Values estimated by a neural network:

ML-r²SCAN gives Ag3Au3Ga2 (Cmcm) a plasma frequency of 5.74 eV.
ML-r²SCAN gives rhombohedral LuNb9Pd7Au3 (R-3) a shear modulus of 59 GPa.
ML-r²SCAN predicts that tetragonal Co4PdPt4 (I4/mmm) has an energy of formation of -0.09 eV per atom.
ML-r2SCAN+rVV10 with HSE06 band edges predicts that a film of hexagonal Ta3AlC2(0001) on hexagonal BN(0001) (remark: this method failed a lab check) has an electron barrier of 2.30 eV.